Machine-learning estimates, not calculations

Formula & Method & Remark & Work of separation [J/m²] \\
\hline
P63/mmc PtSn(10-10) on Cmcm NiB(010) & ML-predicted r²SCAN+rVV10 & - & 1.76 \\
layered perovskite Ca$_{3}$Ti$_{2}$O$_{7}$(100) covered by Cu3Au-type VIr$_{3}$(110) & ML-predicted r²SCAN+rVV10 & this method failed a lab check: work of separation & 1.69 \\
cubic Si(111) covered by orthorhombic Hf$_{3}$AlN(001) & ML-predicted r²SCAN+rVV10 & this method failed a lab check: work of separation & 2.98 \\
rhombohedral BaTiF$_{6}$(01$\bar{1}$2) covered by cubic CdS(110) & ML-predicted r²SCAN+rVV10 & - & 0.37 \\
P-43m Cu3VS4(100) on I-42d CaGeN2(001) & ML-predicted r²SCAN+rVV10 & - & 1.16 \\
Cmcm LaRh(010) on R-3m RbHoSe2(11-20) & ML-predicted r²SCAN+rVV10 & this method failed a lab check: work of separation & 1.01 \\
cubic ScAs(100) covered by hexagonal Pt$_{2}$Si$_{3}$(10$\bar{1}$0) & ML-predicted r²SCAN+rVV10 & - & 1.26 \\
palmierite-type Ba$_{3}$V$_{2}$O$_{8}$(0001) covered by TaN(10$\bar{1}$0) [P$\bar{6}$2m] & ML-predicted r²SCAN+rVV10 & this method failed a lab check: work of separation & 2.33 \\
rhombohedral AlF$_{3}$(10$\bar{1}$4) covered by cubic SrHg(110) & ML-predicted r²SCAN+rVV10 & this method failed a lab check: work of separation & 0.97 \\
trirutile-type MgTa$_{2}$O$_{6}$(100) covered by orthorhombic RuSb$_{2}$(101) & ML-predicted r²SCAN+rVV10 & - & 0.6 \\
P4/mmm FePt(001) on P-6m2 WC(10-10) & ML-predicted r²SCAN+rVV10 & - & 4.85 \\
rhombohedral Bi(0001) covered by tetragonal Hf$_{3}$Si$_{2}$(111) & ML-predicted r²SCAN+rVV10 & - & 1.62 \\
fcc Cu(110) covered by cubic MgAu(110) & ML-predicted r²SCAN+rVV10 & - & 2.68 \\
C2/m SrBi2O4(100) on F-43m ScNiSb(110) & ML-predicted r²SCAN+rVV10 & - & 1.07 \\
Ce(001)/molybdenum disilicide-structured WSi$_{2}$(110) stack & ML-predicted r²SCAN+rVV10 & this method has passed no lab check, and failed one on pairs that react & 3.08 \\
P4/mbm KAlF4(001) on Pnma Ba3GeO(010) & ML-predicted r²SCAN+rVV10 & - & 0.37 \\